Values estimated by a neural network (not first-principles results):

Within ML-r²SCAN+rVV10, Cl1 I1 Rb1 in I4/mmm is found to have a hole mass (in the ab plane) of 3.10 m_e.
Within ML-r2SCAN meta-GGA, Bi2 Mn1 O4 in I4/mmm is found to have a hole mass (in the ab plane) of 1.89 m_e.
Within ML-r²SCAN+rVV10, ZnSiP2 in P-4m2 is found to have a hole mass (in the ab plane) of 0.41 m_e.
Within ML-r2SCAN meta-GGA, Rb3Al(PO4)2 in P-3m1 is found to have a hole mass (in the ab plane) of 4.4 m_e.
Within ML-r2SCAN meta-GGA, Br6 Ga1 K1 Rb2 in R-3m is found to have a hole mass (in the ab plane) of 2.61 m_e.
Within ML-r²SCAN+rVV10, Ca1 O1 Ra1 Sb2 Sr2 in I4mm is found to have a hole mass (in the ab plane) of 0.278 m_e.
F4 La2 S1 in R-3m was studied in ML-r2SCAN meta-GGA, where its hole mass (in the ab plane) equals 1.48 m_e.
Within ML-r2SCAN meta-GGA, Al1 Ba4 O12 Re1 W1 in R3m is found to have a hole mass (in the ab plane) of 3.5 m_e.